compound & space group & case & functional & result \\
\hline
K$_{2}$FeCo$_{3}$NiC$_{4}$O$_{16}$ & P$\bar{1}$ & absolute temperature 300 K & ML-r2SCAN+U & κ$_{lat}$ without phonon-isotope scattering 3.20 W m⁻¹ K⁻¹ \\
Na4P4O12·4H2O & P21/c & - & ML-r2SCAN & hole effective mass m$_{h}$* 18.6 m0 \\